CrGe<sub>2</sub> (Pnma), Ge–Cr antisite pair, charge: 0 by ML-r2SCAN meta-GGA → site-exchange energy for two neighboring atoms 2.3 eV
(110)-oriented B<sub>2</sub>CoNi<sub>4</sub>Pd surface (Pmn2<sub>1</sub>) by ML-r2SCAN meta-GGA → WF 4.7 eV
In<sub>x</sub>Ga<sub>1−x</sub>As (x = 0.875)/In<sub>0.875</sub>Ga<sub>0.125</sub>As<sub>0.6875</sub>P<sub>0.3125</sub> heterojunction on InP(001) by ML-HSE06+SOC (remark: this method failed a lab check) → hole barrier from In<sub>0.875</sub>Ga<sub>0.125</sub>As into In<sub>0.875</sub>Ga<sub>0.125</sub>As<sub>0.6875</sub>P<sub>0.3125</sub> 0.2 eV
(10-12)-oriented AgF<sub>6</sub>GaHg surface (P-31c), from the bulk band edges by ML-r2SCAN meta-GGA → ionization potential 7.1 eV
GeOs2SiS4 (P1), Al on Ge's site by ML-r2SCAN+rVV10 with HSE06 band edges (remark: further charges may be stable) → acceptor ionization energy (0/-) 0.1 eV
BiGa<sub>5</sub>Ge<sub>2</sub> (P2<sub>1</sub>/c) by ML-r2SCAN meta-GGA → modulus of rigidity 23 GPa
amorphous S-As-Se (35 at.% As and 19 at.% Se, balance S) by an ML model of a learned potential → density 3.3 g/cm^3
dinickel silicide (101) (Co2Si structure) covered by gallium(010) by ML-r2SCAN+rVV10 (remark: this method failed a lab check) → reversible work per unit area to separate the interface into two free surfaces 2.7 J/m²
LiBa2GaO4 (Pnma), temperature: 300 by ML-r2SCAN meta-GGA → directionally averaged lattice thermal conductivity κ<sub>l</sub> at room temperature for a monoisotopic composition (Peierls–Boltzmann equation, r2SCAN) 1.6 W m⁻¹ K⁻¹
crystalline WBa on amorphous HfSiO4 by ML-r2SCAN meta-GGA (remark: a learned potential made the glass) → unrelaxed work of separation 2.4 J/m²
CaGa<sub>2</sub>P<sub>2</sub> (P2<sub>1</sub>/c) by ML-HSE06 hybrid DFT → high-frequency relative permittivity 10
AgBi<sub>14</sub>KSe<sub>15</sub>Te<sub>7</sub> (I4<sub>1</sub>md), 300 K by ML-r2SCAN+rVV10 → κ<sub>lat</sub> without phonon-isotope scattering 0.7 W m⁻¹ K⁻¹